Surrogate-model predictions

TaMoN(001) with a RuO₂(100) overlayer / estimated r2SCAN+rVV10 / ideal work of separation 2.71 J m-2